rhombohedral SrGaSbSe (R3m), at 300 K by ML-r2SCAN+rVV10 → κ_lat without phonon-isotope scattering 4.9 W/(m·K)
amorphous Si66Mo34 oxide by ML-r2SCAN+rVV10 (remark: a learned potential made the glass) → mass per unit volume 3.12 g/cm^3
rhombohedral Bi (R-3m), dilute solid solution of carbon by ML-r2SCAN+rVV10 → solution energy relative to the elemental solute 4.00 eV
Nd3VP2O12 (P21/c), (011) surface, from the bulk band edges by ML-HSE (remark: 4f levels left out) → ionization potential 8.07 eV
glassy Si-doped TeO2 (21 cation % Si) by ML-r2SCAN+rVV10 (remark: a learned potential made the glass) → elastic modulus (E) 48.4 GPa
orthorhombic Ba3Ca5Lu2O11 (Cmce), (010)-oriented surface by ML-r²SCAN → ionization potential 3.52 eV
orthorhombic ordered ZnTe0.8S0.2 (Imm2), (010)-oriented surface, from the bulk band edges by ML-r2SCAN+rVV10 → ionization potential 5.33 eV
P-3m1 HfTe2(0001) on C2/c LaNbO4(010) by ML-r2SCAN+rVV10 with HSE06 band edges (remark: this method failed a lab check) → Ec − EF at the interface 2.23 eV
Ba(110) on YF3(001) (β-YF3 structure) by ML-r2SCAN+rVV10 with HSE06 band edges → Ec − EF at the interface 2.21 eV
monoclinic As4S5 (P2_1/m) by ML-G0W0 with spin-orbit coupling → estimated E_gap 3.01 eV
amorphous Hf76P24 oxide by ML-r²SCAN (remark: a learned potential made the glass) → static relative permittivity 13.4
rhombohedral Ni3N2 (R-3c), (11-23)-oriented surface by an ML model of the study of adsorption in HSE06 (starting from r2SCAN's structures) → O adsorption energy (HSE06) 0.86 eV
tetragonal MnSi (P4/mmm) by ML-r²SCAN → incompressibility 161 GPa
monoclinic Sn2TiAl (P2/m) by ML-r²SCAN → estimated E_gap 0.00 eV
tetragonal Ba2ZrVO6 (I4/mmm) by ML-r2SCAN+U → estimated E_gap 0.83 eV
Nd2Au4O9 (P-1) by ML-r²SCAN → CBM effective mass 2.8 m₀